Output of a DFT surrogate for known or invented materials.

[ML-r²SCAN+rVV10 with HSE06 band edges] Cu (100) (Fm-3m) on Rb2ZnCl4 (001) (Pnma) (remark: this method failed a lab check): n-type Schottky barrier height = 1.9 eV
[ML-r²SCAN+rVV10 with HSE06 band edges] TaAs (103) (I4_1md) on TaBO4 (100) (I4_1/amd) (remark: this method failed a lab check): n-type Schottky barrier height = 1.2 eV
[ML-r²SCAN+rVV10 with HSE06 band edges] LaH2 (110) (Fm-3m) on LiZnP (110) (F-43m) (remark: this method failed a lab check): n-type Schottky barrier height = 0.6 eV
[ML-r²SCAN+rVV10 with HSE06 band edges] HfGe2 (001) (Cmcm) on CsAgO (110) (I4/m) (remark: this method failed a lab check): n-type Schottky barrier height = 0.6 eV
[ML-r²SCAN+rVV10 with HSE06 band edges] Fm-3m Ca(100) on P4/nmm LaOF(001) (remark: this method failed a lab check): n-type Schottky barrier height = 1.6 eV
[ML-r²SCAN+rVV10 with HSE06 band edges] Pd7Se4 (110) (P2_12_12) on MoTe2 (0001) (P6_3/mmc) (remark: this method failed a lab check): n-type Schottky barrier height = 0.5 eV
[ML-r²SCAN+rVV10 with HSE06 band edges] P63/mmc Ti(10-10) on Fm-3m CdF2(110) (remark: this method failed a lab check): n-type Schottky barrier height = 0.1 eV
[ML-r²SCAN+rVV10 with HSE06 band edges] Pd3Sn (100) (Pm-3m) on BaS (100) (Fm-3m) (remark: this method failed a lab check): n-type Schottky barrier height = 0.9 eV
[ML-r²SCAN+rVV10 with HSE06 band edges] Bi (0001) (R-3m) on SrO (100) (Fm-3m) (remark: this method failed a lab check): n-type Schottky barrier height = 3.1 eV
[ML-r²SCAN+rVV10 with HSE06 band edges] P63/mmc Ta3AlC2(0001) on P21/c NdCuS2(001) (remark: this method failed a lab check; 4f levels left out): n-type Schottky barrier height = 0.8 eV
[ML-r²SCAN+rVV10 with HSE06 band edges] Pbcn W2C(101) on R-3m BaSiF6(11-20) (remark: this method failed a lab check): n-type Schottky barrier height = 3.4 eV
[ML-r²SCAN+rVV10 with HSE06 band edges] NbP (001) (I4_1md) on CaTe (100) (Fm-3m) (remark: this method failed a lab check): n-type Schottky barrier height = 0.3 eV
[ML-r²SCAN+rVV10 with HSE06 band edges] NbPd3 (001) (I4/mmm) on P2Te2S (0001) (R-3m) (remark: this method failed a lab check): n-type Schottky barrier height = 0.0 eV
[ML-r²SCAN+rVV10 with HSE06 band edges] ZrMo2 (111) (Fd-3m) on BN (0001) (P6_3/mmc) (remark: this method failed a lab check): n-type Schottky barrier height = 2.0 eV
[ML-r²SCAN+rVV10 with HSE06 band edges] TiH2 (101) (I4/mmm) on AlAs (110) (F-43m) (remark: this method failed a lab check): n-type Schottky barrier height = 0.6 eV
[ML-r²SCAN+rVV10 with HSE06 band edges] PtSe2 (0001) (P-3m1) on 4H SiC (10-10) (remark: this method failed a lab check): n-type Schottky barrier height = 1.6 eV